None of the values below was calculated or measured; each is a machine-learned estimate of what the named method would yield. Some random noise has been added.

Turning to NiAl(110)/TiO2-ended cubic perovskite-type SrTiO3(001) with 2.2 H atoms per square nanometre between film and substrate (remark: not checked against measurements), the ML-estimated r2SCAN impurity-modified work of separation amounts to 0.67 J/m².
The table lists the ML-estimated r2SCAN+rVV10 relaxed film-substrate work of separation for Ti-ended aluminium diboride-type TiB2(0001) covered first with H at an areal density of 6.3 nm^-2 and then with Cu(001) (remark: this method has passed no lab check, and failed one on pairs that react) as 3.3 J/m2.
The ML-estimated r2SCAN+rVV10 value of the film-substrate work of separation (including relaxation, with the impurity remaining on the surface where it is more stable) for Sn(100) deposited over 8.2 atoms of O per square nanometre on rock salt-type NbC(001) (remark: this method has passed no lab check, and failed one on pairs that react) is 1.0 J/m2.
Applied to Ag(111)/Sr-ended orthorhombic perovskite-type SrHfO3(010) with Mn at 3.5 atoms per nm² between film and substrate (remark: not checked against measurements), ML-estimated r2SCAN gives the relaxed adhesion energy (work per area to split the interface, minimized over which surface keeps the impurity) as 1.1 J/m².
Evaluating the relaxed interfacial work of separation for Mo(110) on TaN(001) (rock salt structure) with 1.1e15 atoms/cm² of O between them (remark: this method has passed no lab check, and failed one on pairs that react) with ML-estimated r2SCAN+rVV10 gives 1.7 J/m2.
For Rh(111) on FeSi-type CoSi(001) with P at 6.3 atoms per nm² trapped beneath the film (remark: not checked against measurements), we find the ML-estimated r2SCAN work of separation (relaxed, with the impurity staying on whichever surface gives the lower energy) to be 1.74 J/m².
For the relaxed work of separation (impurity left on the energetically preferred surface) for an interface holding 8.2e14 atoms/cm² of B between Sn(100) and LiNbO3(11-20) (lithium niobate structure) (remark: not checked against measurements), the ML-estimated r2SCAN value is about 0.6 J/m².
The ML-estimated r2SCAN+rVV10 separation energy per unit area (after relaxation, impurity kept on the side that minimizes the energy) for the Pt(001)/monoclinic tungsten trioxide-type WO3(001) interface after the addition of 2.8e14 atoms/cm² of N (remark: this method failed a lab check: a work of adhesion's change between two substrates) is 0.6 J/m2.
When TiN(001) deposited over 9.5e14 atoms/cm² of O on tungsten carbide-type TaN(10-10) (remark: this method has passed no lab check, and failed one on pairs that react) is treated with ML-estimated r2SCAN+rVV10, the relaxed interfacial work of separation is 0.5 J/m2.
We consider Pt(111) in contact with corundum-type Al2O3(11-20) across an interface containing an amount of H equivalent to 0.82 ML (remark: not checked against measurements), for which the ML-estimated r2SCAN impurity-modified work of separation is 0.2 J/m².
With exchange and correlation described by ML-estimated r2SCAN+rVV10, the work of separation after relaxation for Zn(0001) on LiGaO2(100) (β-NaFeO2 structure) with C at a dose of 3.2e14 cm^-2 where the two meet (remark: this method failed a lab check: a work of adhesion's change between two substrates) is 1.45 J/m2.
Modelling Sb(0001) on NaCl(001) (rock salt structure) with Cl at an areal density of 8.9 nm^-2 where the two meet (remark: this method failed a lab check: a work of adhesion's change between two substrates) with ML-estimated r2SCAN+rVV10, one finds that the interfacial work of separation (both surfaces relaxed, impurity retained by the one that binds it more strongly) is 0.42 J/m².
Using ML-estimated r2SCAN, we find that the relaxed interfacial work of separation for Cu(111) on orthorhombic perovskite-type LaGaO3(100) with 8.6e14 B atoms per square centimetre between them (remark: not checked against measurements) is about 1.5 J/m².
The predicted relaxed separation work for In(101) on TaN-ended ε-Fe2N-type Ta2N(11-21) with H at 0.64 monolayer coverage where the two meet (remark: this method has passed no lab check, and failed one on pairs that react), using ML-estimated r2SCAN+rVV10, is about 1.31 J/m2.
